# Surrogate-model predictions (not simulated directly)

1. barium iridium phosphide (BaIr2P4) [I4/mmm, tetragonal]: ML-DFT (r2SCAN) ΔEf with SOC -0.79 eV/atom
2. La4TeAuS2 [P2/m]: ML-DFT (r2SCAN) mean acoustic wave velocity 2.29 km/s
3. ordered Mg0.5Hg0.5Te [I-42d, tetragonal]: ML-DFT (r2SCAN) elastic constant C11 47 GPa
4. indium lead phosphide (In5PbP3) [P21/m, monoclinic]: ML-DFT (r2SCAN) density 6.22 g/cm^3